Si-Al-B-Zn-O glass (cation ratio Si:Al:B:Zn = 43:21:20:16); ML-r²SCAN (remark: a learned potential made the glass); static dielectric constant 5.4
Al-Si-P-Li-O glass (cation ratio Al:Si:P:Li = 36:32:25:7); ML-r²SCAN (remark: a learned potential made the glass); static dielectric constant 4.9